## K5Ag6B11O22 in C2, no. 5
ML-r²SCAN results
ionic dielectric constant: 3.6